Estimates for ideal, clean interfaces

We ran ML-r2SCAN+rVV10 on the Fd-3m NdPt2(110)/P42/mnm RuO2(100) interface and found that its work of separation is 3.4 J/m².
We ran ML-r2SCAN+rVV10 on P4/mmm BaNb4O6(001) on P42/mnm V8N(100) and found that its work of separation is 2.67 J/m².
We ran ML-r2SCAN+rVV10 on the Fm-3m YN(100)/Pnma Sr3GeO(100) interface and found that its work of separation is 0.56 J/m².
When the Cmcm BaPdS2(110)/P63/mmc MoS2(0001) interface is calculated with ML-r2SCAN+rVV10, the work of separation is 0.41 J/m².
When the F-43m CdS(110)/P42/mnm MgH2(110) interface is calculated with ML-r2SCAN+rVV10, the work of separation is 0.48 J/m².
We ran ML-r2SCAN+rVV10 on the Fd-3m Ge(111)/I-42d CaGeN2(101) interface and found that its work of separation is 1.64 J/m².
We ran ML-r2SCAN+rVV10 on PbWO4(001) covered by Sb(0001) (remark: this method failed a lab check: a work of adhesion's change between two substrates) and found that its work of separation is 0.31 J/m².
We ran ML-r2SCAN+rVV10 on the I4/mcm Fe2B(001)/P2/c InTaO4(110) interface (remark: this method failed a lab check: work of separation) and found that its work of separation is 1.81 J/m².